{"formula": "In2SiTe", "sg": "#55", "xc": "ML-HSE06+D3", "predicted Eg [eV]": 0.88}
{"formula": "C11H12N2O2", "sg": "P-1", "xc": "ML-HSE06", "predicted Eg [eV]": 3.51}
{"formula": "Na4Sr8Sb4TeSe3", "sg": "P4/nmm", "xc": "ML-DD-RSH-CAM with spin-orbit coupling", "predicted Eg [eV]": 1.54}
{"formula": "ABW-type CsFeSiO4", "xc": "ML-HSE06", "predicted Eg [eV]": 4.63}
{"formula": "Li2PbCl6", "sg": "#162", "xc": "ML-HSE06", "predicted Eg [eV]": 2.67}
{"formula": "Mn3NbO5", "sg": "P21/c", "xc": "ML-DD-r2SCANH with spin-orbit coupling", "predicted Eg [eV]": 2.12}
{"formula": "Cs3Tl2PuO6", "sg": "C2/m", "xc": "ML-HSE06", "predicted Eg [eV]": 2.50}
{"formula": "Cs3Rb3Cd3Sn3Te8Se4", "sg": "#112", "xc": "ML-HSE06", "predicted Eg [eV]": 1.85}
{"formula": "Ba2InS3Cl", "sg": "#129", "xc": "ML-HSE06", "predicted Eg [eV]": 2.54}
{"formula": "Sr8Al8O19", "sg": "Cm", "xc": "ML-HSE06", "predicted Eg [eV]": 2.67}
{"formula": "Pb7ZnTi12O32", "sg": "#8", "xc": "ML-HSE06+D3", "predicted Eg [eV]": 3.24}
{"formula": "NaCl3", "sg": "Pnma", "xc": "ML-HSE06", "predicted Eg [eV]": 3.82}